Estimated by a model fitted to DFT

At the ML-HSE06 level, the complex formed by hydrogen in an interstitial position and fluorine in an interstitial position in ferroelectric orthorhombic hafnium dioxide shows a binding energy E_b (energy released on pairing) for Fermi level at the host's own trapped hole's level of -0.17 eV.
According to ML-predicted HSE06, the complex formed by a lanthanum dopant on a zinc site and a fluorine dopant on an oxygen site in zincite (zinc(II) oxide) has a binding energy E_b (energy released on pairing) for F_O• + La_Zn• + 2 e⁻ → (F_O–La_Zn)× of -0.38 eV.
According to ML-predicted HSE06, the complex formed by a substitutional palladium atom and a substitutional aluminum atom in silicon-I has a binding energy E_b (energy released on pairing) for Al_Si′ + Pd_Si•• → (Al_Si–Pd_Si)• of 1.25 eV.
At the ML-estimated HSE06 level, the complex formed by silicon on the carbon site and a palladium dopant on a silicon site in 4H-silicon carbide shows a binding energy E_b (energy released on pairing) for Pd_Si× + Si_C× → (Pd_Si–Si_C)× of 1.32 eV.
According to estimated HSE06, the complex formed by carbon in an interstitial position and a germanium dopant on a gallium site in cubic gallium(III) phosphide (remark: shallow levels aren't counted) has a (+/2+) defect level above the top of the valence band of 0.06 eV.
At the estimated r²SCAN level, aluminum diffusing interstitially in zirconium oxide (P2₁/c) (monoclinic, q = +3) shows a migration barrier of 2.25 eV.
At the ML-HSE06 level, the complex formed by a nitrogen interstitial and a carbon dopant on a nitrogen site in 2H-aluminum nitride shows a binding energy E_b (energy released on pairing) for C_N• + Nᵢ••• → (C_N–Nᵢ)•••• of 3.15 eV.
According to ML-predicted HSE06, the complex formed by an yttrium dopant on a cadmium site and a fluorine dopant on a tellurium site in zinc-blende cadmium telluride has a binding energy E_b (energy released on pairing) for F_Te• + Y_Cd• → (F_Te–Y_Cd)•• of 0.06 eV.
At the ML-predicted HSE06 level, the complex formed by beryllium in an interstitial position and a carbon dopant on an oxygen site in cubic yttrium(III) oxide shows a binding energy E_b (energy released on pairing) for C_O′′ + Beᵢ× → (C_O–Beᵢ)′′ of 0.7 eV.
According to ML-estimated HSE06, Hf on Si's site next to Li on Si's site in α-quartz SiO2 (P3221) has a binding energy E_b (energy released on pairing) for Hf_Si× + Li_Si× → (Hf_Si–Li_Si)× of 1.72 eV.
According to ML-HSE06, S on O's site next to interstitial H in ZrSiO4 (I41/amd) has a binding energy E_b (energy released on pairing) for S_O× + Hᵢ• → (S_O–Hᵢ)• of 0.31 eV.
According to surrogate HSE06, Ag on Si's site next to interstitial Ni in Si2N2O (Cmc21) (remark: shallow levels aren't counted) has a (2-/-) defect level below the bottom of the conduction band of 3.42 eV.
According to ML-HSE06, Ge on La's site next to Mo on La's site in rhombohedral LaAlO3 (R-3c) (remark: shallow levels aren't counted) has a (4-/2-) defect level above the top of the valence band of 4.93 eV.
According to ML-estimated HSE06, the complex formed by a tantalum dopant on a gallium site and a germanium dopant on a gallium site in hexagonal gallium(III) nitride has a binding energy E_b (energy released on pairing) for Ge_Ga• + Ta_Ga• → (Ge_Ga–Ta_Ga)•• of -0.38 eV.
According to ML-estimated r²SCAN, nickel diffusing interstitially in gallia (C2/m) (β-phase, q = +3) has a migration barrier of 0.58 eV.
At the ML-r²SCAN level, tantalum diffusing interstitially in aluminium oxide (C2/m) (θ-phase, q = +2) shows a migration barrier of 1.42 eV.
At the estimated HSE06 level, the complex formed by a phosphorus dopant on an arsenic site and an oxygen dopant on an arsenic site in zinc-blende gallium(III) arsenide (F4̄3m) (remark: shallow levels aren't counted) shows a (-/+) defect level above the top of the valence band of 0.89 eV.
According to ML-estimated HSE06, the complex formed by oxygen in an interstitial position and a silver dopant on a silicon site in zinc-blende SiGe (F4̄3m) (long-range-ordered alloy) (remark: shallow levels aren't counted) has a (-/0) defect level below the bottom of the conduction band of 0.69 eV.
At the surrogate HSE06 level, the complex formed by nitrogen in an interstitial position and a beryllium dopant on a zinc site in sphalerite (zinc(II) sulfide) (remark: shallow levels aren't counted) shows a (0/+) defect level above the top of the valence band of 0.93 eV.
According to estimated HSE06, Te on O's site next to Y on Ce's site in ceria (CeO2) (Fm-3m) has a binding energy E_b (energy released on pairing) for Fermi level in the middle of the gap of 0.66 eV.
According to ML-predicted r²SCAN, yttrium diffusing interstitially in boron nitride (F4̄3m) (zinc-blende, q = +1) has a migration barrier of 1.72 eV.
At the ML-predicted HSE06 level, Bi on C's site next to O on C's site in C (Fd-3m) shows a binding energy E_b (energy released on pairing) for Bi_C• + O_C× → (Bi_C–O_C)• of 4.03 eV.
According to ML-predicted HSE06, W on Sc's site next to interstitial Na in cubic Sc2O3 (Ia-3) has a binding energy E_b (energy released on pairing) for Fermi level at the conduction band minimum of 1.14 eV.
At the ML-estimated HSE06 level, Lu on Be's site next to interstitial Ni in wurtzite BeO (P63mc) shows a binding energy E_b (energy released on pairing) for Lu_Be′ + Niᵢ× → (Lu_Be–Niᵢ)′ of 2.71 eV.